SnO2–In2O3–ZrO2 glass (62.7 mol% SnO2, 20.5 mol% In2O3, 16.9 mol% ZrO2); ML-r2SCAN+rVV10 (remark: a learned potential made the glass); E: 122 GPa
monoclinic C16H30N2O4 (C2, monoclinic), (111) surface plane; ML-r2SCAN+rVV10; E_vac − E_VBM: 5.5 eV
rhombohedral Al3S2 (aluminum sulfide) (R-3m, rhombohedral); ML-r²SCAN; room-temperature resistivity: 23 μΩ cm
R-3c Zr3O(0001) on I-42m Cu2WS4(001); ML-r2SCAN+rVV10 with HSE06 band edges (remark: this method failed a lab check); n-type Schottky barrier: 0.7 eV
trigonal K2Ag7 intermetallic (P-3m1, trigonal), (0001) surface plane; ML-r²SCAN; E_vac − EF: 2.1 eV
In0.5625Al0.125Ga0.3125As/In0.625Al0.375As on In0.8125Al0.1875P(001); ML-HSE06 + SOC (remark: this method failed a lab check); valence-band offset (In0.5625Al0.125Ga0.3125As minus In0.625Al0.375As): 0.1 eV
amorphous SiO2/HfO2 with an oxide layer of 75% Po and 25% Tb; ML-r²SCAN (remark: a learned potential made the glass; this method failed a lab check; the HfO2 is largely crystalline); ΔVth: -0.79 V
monoclinic Te2O5(001)/zinc-blende AlSb(110); ML-r2SCAN+rVV10 with HSE06 band edges; valence-band offset (Te2O5 minus AlSb): -2.6 eV
Cm AlGa3N4(010) [wurtzite (11-20)] on P42/mnm SnO2(100); ML-r2SCAN+rVV10 with HSE06 band edges; valence-band offset (AlGa3N4 minus SnO2): 1.4 eV
triclinic Bi8InIr7O32 (bismuth indium iridium oxide) (P1, triclinic), V_O^0, O-rich; ML-r²SCAN; ΔEf: 0.5 eV
CrB/ZnTe(001) stack; ML-r2SCAN with HSE06 band edges (remark: this method failed a lab check); n-type Schottky barrier: 1.4 eV
NiAl(110)/RuO2(101) (rutile structure) interface; ML-r2SCAN+rVV10 (remark: this method failed a lab check); interface separation energy: 2.7 J m-2
trigonal Ga2Ge2SeS (P3m1, trigonal), T/K = 300; ML-r2SCAN+rVV10; lattice thermal conductivity κ_pure of isotopically pure material: 17 W/m-K
Pt(001)/HfGeO4(001) (scheelite structure) interface; ML-r2SCAN+rVV10 (remark: this method failed a lab check); interface separation energy: 1.1 J m-2
P-4m2 Si3Ge(112) [diamond structure (110)] on P42/mnm FeGa3(101); ML-r2SCAN+rVV10 with HSE06 band edges; valence-band offset (Si3Ge minus FeGa3): 0.3 eV
rhombohedral Ta21Nb3Si2B14N16 (R3m, rhombohedral); ML-r²SCAN; estimated band gap Eg: 0.0 eV
SnO2–GeO2–Al2O3–SiO2 glass (76 mol% SnO2, 13.5 mol% GeO2, 4.2 mol% Al2O3, 6.2 mol% SiO2); ML-r²SCAN (remark: a learned potential made the glass); static dielectric constant ε0: 13
tetragonal Y2Sc2GaSi3 (yttrium scandium gallium silicide) (P4/mbm, tetragonal); ML-r²SCAN; heat of formation: -0.8 eV per atom
monolayer TiS3 contacted by Cu(110); ML-r2SCAN+rVV10 with HSE06 band edges (remark: this method failed a lab check); n-type Schottky barrier: 0.2 eV
rhombohedral Sr2RhGa intermetallic (R3m, rhombohedral), (11-20) surface plane; ML-r²SCAN; E_vac − EF: 2.8 eV
monoclinic SrRh2Se4 (strontium rhodium selenide) (P2_1/m, monoclinic); ML-HSE; high-frequency dielectric constant ε∞: 11
Fd-3m C(111) on F-43m AlSb(110); ML-r2SCAN+rVV10 with HSE06 band edges; valence-band offset (C minus AlSb): -0.3 eV
Rb2VO2(PO4) (P21/c); ML-r²SCAN; shear modulus G: 11 GPa
monoclinic Sr2PtTiO6 (strontium platinum titanium oxide) (P2_1/c, monoclinic); ML-r²SCAN; shear modulus G: 84 GPa